Compound	Functional	Remark	Formation energy [eV/atom]
a-Al0.75Ta0.25O1.75	ML-r2SCAN+rVV10	a learned potential made the glass	-3.16
amorphous Si74Ba26 oxynitride with 33% N	ML-r2SCAN+rVV10	a learned potential made the glass	-2.43
a-Zr0.95Nb0.05Ox	ML-r2SCAN+rVV10	a learned potential made the glass	-3.62
Nb0.75B0.18Hf0.07 amorphous alloy	ML-r2SCAN	a learned potential made the glass	-0.03